Estimated by a model fitted to DFT

| formula | functional | work of separation [J m-2] |
|---|---|---|
| Rb2PtCl6(111) covered by Ge(111) | ML-r2SCAN+rVV10 | 0.5 |
| V5Si3(110) covered by NbIr3(111) | ML-r2SCAN+rVV10 | 5.4 |